Surrogate-model predictions

Calculations on CoSi(100) on top of Ba2CaWO6(110) with estimated r2SCAN+rVV10 (remark: this method failed a lab check: work of separation) yield a work of separation W_sep of 1.76 J m-2.